Formula, Symmetry, System, Method, Remark, Result
ScTiRuRh, P4mm, "neutral Ru vacancy, Ru-rich", ML-DFT (r2SCAN), -, E_form 2.33 eV
Al2B2F2O6Sn, #141, tin-site antimony, ML-hybrid DFT (HSE06), further charges may be stable, E(+/0) - E_VBM 3.46 eV
Gd2O4Zn, #139, "(101) surface plane, from the bulk band edges", ML-DFT (r2SCAN), -, ionization energy 4.58 eV
Ge4STe3, #166, -, ML-HSE06+D3, -, estimated energy band gap 0.32 eV
Ca3Cd3OS2Te3, #164, -, ML-r2SCAN+rVV10, without LO-TO splitting, maximum zone-center phonon frequency (no LO-TO splitting) 417 cm^-1
YCuO2(11-20) (P63/mmc)/TlInTe2(110) (I4/mcm) stack, -, -, ML-r2SCAN+rVV10, this method failed a lab check, interfacial work of separation 0.60 J/m²
ErH2 on Ge(111), -, -, ML-DFT (r2SCAN), -, interface energy 0.36 J/m²
C3Ga4, #166, "(0001) surface plane, from the bulk band edges", ML-hybrid DFT (HSE06), -, ionization energy 4.43 eV